Neural-network predictions for real and hypothetical materials (not first-principles results):

an ML model of the study of a defect (r2SCAN, against HSE06's band edges) gives a H_i center in AcInO3 (P63cm) (remark: further charges may be stable) a formation energy of the defect with the Fermi level at mid-gap, under growth conditions that favour it of -0.1 eV. ML-r2SCAN with HSE06 band edges predicts that a C_P center in CaSi7P10 (P1) (growth conditions giving the lowest defect formation energy) (remark: further charges may be stable) has a defect formation energy E^f for a mid-gap Fermi level of 1.6 eV. ML-r2SCAN+rVV10 with HSE06 band edges gives vanadium replacing Ga in Ag2GaAlTe4 (I-4) (growth conditions giving the lowest defect formation energy) (remark: further charges may be stable) a defect formation energy E^f for a mid-gap Fermi level of 0.8 eV. ML-r2SCAN with HSE06 band edges gives As vacancy in NaIn4AsP8 (P-43m) (in the growth that favours it most) (remark: further charges may be stable) a defect formation energy E^f for a mid-gap Fermi level of 1.7 eV.